crystal & symmetry & theory & result \\
\hline
Sc$_{3}$Mg$_{2}$Ag$_{3}$ intermetallic & No. 71 & ML-r²SCAN & reflectance (550 nm) 52 % \\
Pm-3m SrHg(111) on P-6m2 WC(10-10), fit 3 & - & ML-r²SCAN+rVV10 & contact potential -2.7 eV \\